Rough figures, taken from calculations and perturbed at random

approximate HSE06 run on quartz-type GeO2, Si_Ge substitutional defect next to one Hf atom in place of a host Ge atom finished: charge-conserving binding energy for Hf_Ge(+1) + Si_Ge(0) → Hf_Ge–Si_Ge(+1) = 0.32 eV
approximate HSE06 run on monoclinic HfO2, first-neighbour pair formed by one Y atom in place of a host Hf atom and a single Ba atom replacing Hf (remark: the host may rearrange around Ba_Hf–Y_Hf(+2); the host may rearrange around Ba_Hf(+1); a lower state of Ba_Hf(+1) may be missing; the host may rearrange around Y_Hf(+1)) finished: reaction energy gain for Ba_Hf(+1) + Y_Hf(+1) → Ba_Hf–Y_Hf(+2) = 0.78 eV
approximate HSE06 run on low quartz (SiO2), nearest-neighbor pair of magnesium on the silicon site and a hafnium atom occupying a silicon site finished: energy released by the reaction Hf_Si(0) + Mg_Si(-2) → Hf_Si–Mg_Si(-2) = -0.03 eV
approximate HSE06 run on β-Si3N4, one C atom in place of a host Si atom with a vacant Si site as its nearest neighbour (remark: C_Si–v_Si(-4) may not be converged; some electrons of C_Si–v_Si(-6) may be the host's own; C_Si–v_Si(-6) may not be converged; C_Si–v_Si can rearrange into a lower defect) finished: thermodynamic charge transition level (-4/-6) from the valence band = 4.78 eV